Machine-learning estimates, not calculations

When I4_1md NbP (101) grown on Pm-3m HfRu (110) is calculated with estimated r²SCAN+rVV10, the interface separation energy is 3.78 J/m2.
We ran estimated r²SCAN+rVV10 on Fm-3m Pd (100) grown on Pm-3m MgAu (110) and found that its interface separation energy is 3.49 J/m2.
When P4/mmm BaNb4O6 (001) grown on P6_3/mmc Mg (0001) is calculated with estimated r²SCAN+rVV10, the interface separation energy is 1 J/m2.
When Cmcm YSi (010) grown on P-62m TaN (11-20) is calculated with estimated r²SCAN+rVV10, the interface separation energy is 2.63 J/m2.
We ran estimated r²SCAN+rVV10 on Sc(0001) on HfGeO4(001) (scheelite structure) (remark: this method failed a lab check: a work of adhesion's change between two substrates) and found that its work of interfacial separation per unit area is 4 J/m2.
We ran estimated r²SCAN+rVV10 on Im-3m W (110) grown on R-3m KNdS2 (10-14) (remark: this method failed a lab check: work of separation) and found that its interface separation energy is 1.34 J/m2.
When I4/mcm CuAl2 (110) grown on Fm-3m Rb2O (111) is calculated with estimated r²SCAN+rVV10 (remark: this method failed a lab check: work of separation), the interface separation energy is 1.41 J/m2.
We ran estimated r²SCAN+rVV10 on P4/mmm NbRu (101) grown on P6_3/mmc MnAs (10-10) and found that its interface separation energy is 2.77 J/m2.
When La(111) on OsB2(110) (ruthenium diboride structure) is calculated with estimated r²SCAN+rVV10 (remark: this method has passed no lab check, and failed one on pairs that react), the work of interfacial separation per unit area is 3.28 J/m2.
When Fm-3m Pd (110) grown on Pnma Nb2C (100) is calculated with estimated r²SCAN+rVV10, the interface separation energy is 4.38 J/m2.
When Fm-3m Rh2P (100) grown on P6_3mc BeO (0001)A is calculated with estimated r²SCAN+rVV10 (remark: this method failed a lab check: work of separation), the interface separation energy is 1.36 J/m2.
When P4_2/mnm IrO2 (110) grown on I-42m Cu2CdGeTe4 (001) is calculated with estimated r²SCAN+rVV10 (remark: this method failed a lab check: work of separation), the interface separation energy is 1.07 J/m2.
We ran estimated r²SCAN+rVV10 on Pnnm CuSe2 (001) grown on P6_3/mmc Zn (0001) and found that its interface separation energy is 0.99 J/m2.
We ran estimated r²SCAN+rVV10 on P-6m2 MoP (10-11) grown on P6_3/mmc LaSeF (10-12) (remark: this method failed a lab check: work of separation) and found that its interface separation energy is 1.44 J/m2.
We ran estimated r²SCAN+rVV10 on the La (111)/orthorhombic perovskite-structured LaGaO3 (100) interface (remark: this method failed a lab check: a work of adhesion's change between two substrates) and found that its work of interfacial separation per unit area is 2.45 J/m2.
When the Zr (0001)/lithium niobate-structured LiTaO3 (11−20) interface is calculated with estimated r²SCAN+rVV10 (remark: this method failed a lab check: a work of adhesion's change between two substrates), the work of interfacial separation per unit area is 2.52 J/m2.